Surrogate-model predictions

ML-estimated HSE06 run on C (Fd-3m), Be on C's site next to Pt on C's site finished: binding energy of the complex formed via Be_C(-1) + Pt_C(+1) → Be_C–Pt_C(0) = 5.66 eV
ML-HSE06 run on monoclinic Ga2O3, complex of the Ga vacancy and an O interstitial finished: energy gain upon v_Ga(-3) + O_i(0) → v_Ga–O_i(-3) = 0.78 eV